At the ML-DFT-r2SCAN level, Ba2AlNi5Rh4 (C2/m) shows a shear modulus of 40.2 GPa.

At the ML-DFT-r2SCAN level, TbMnO3 (Pnma) shows a shear modulus of 78 GPa.

At the ML-r2SCAN+rVV10 level, Pb79Si7As14 amorphous alloy (at.%) (remark: a learned potential made the glass) shows a Young's modulus E of 27.6 GPa.

At the ML-r2SCAN+rVV10 with HSE06 band edges level, PrHg(110) (Pm-3m) on Cu2CdSnTe4(101) (I-42m) (remark: this method failed a lab check; 4f levels left out) shows an electron injection barrier of 0.06 eV.

At the ML-HSE06+SOC level, GaSb/In0.125Al0.875Sb on In0.125Al0.875Sb(001) (remark: this method failed a lab check) shows a band offset CBM(In0.125Al0.875Sb) − CBM(GaSb) of 0.66 eV.

At the ML-r2SCAN with HSE06's shift level, amorphous As40Ge28P14Se18 (remark: a learned potential made the glass; this method failed a lab check) shows an estimated Tauc gap energy E_T of 0.72 eV.

According to ML-DFT-r2SCAN, La6O8(O2) (C2/m, #12) has a shear modulus of 44.5 GPa.

At the ML-r2SCAN+rVV10 level, a WN(10-10) (P-6m2)/SrTiO3(100) (Pm-3m) stack (remark: this method failed a lab check) shows a work of separation of 1.50 J/m2.

According to ML-HSE06+SOC, Si0.46875Ge0.53125/Ge0.9375Sn0.0625 on Si(001) (remark: this method failed a lab check) has a band offset VBM(Si0.46875Ge0.53125) − VBM(Ge0.9375Sn0.0625) of -0.64 eV.

According to ML-r2SCAN+rVV10, NaVSr5 (Cmcm, #63) has a ΔH_f of 0.14 eV/atom.

At the ML-r2SCAN+rVV10 with HSE06 band edges level, MoP(10-11) (P-6m2) on InGaZnO4(11-20) (R3m) (remark: this method failed a lab check) shows an electron injection barrier of 0.12 eV.

According to ML-DFT-r2SCAN, Sr2Rh17 (R-3m) has an estimated bandgap of 0.00 eV.

At the ML-DFT-HSE06 level, the (011) surface of CoTaO4 (P2/c) (from the bulk band edges) shows an ionization potential of 7.69 eV.

According to ML-r2SCAN+rVV10, a NbN(10-10) (P-6m2)/GaSb(100) (F-43m) stack, coincidence cell 2 (remark: this method failed a lab check) has a work of separation of 0.95 J/m2.

According to ML-DFT-HSE06, Au at the Y position in Y2Hf2O5Se2 (I4/mmm, #139) (remark: further charges may be stable) has a (0/1−) acceptor level above the valence band of 0.47 eV.

At the ML-DFT-HSE06 level, Ce2Zn5Pb (Cmcm) shows an estimated bandgap of 0.00 eV.